Estimates for ideal, clean interfaces

Cmcm titanium disilicide (021) grown on R3m germanium telluride (11-20) was studied in ML-estimated r2SCAN+rVV10 (remark: this method failed a lab check: work of separation), where its work of separation equals 1.01 J/m².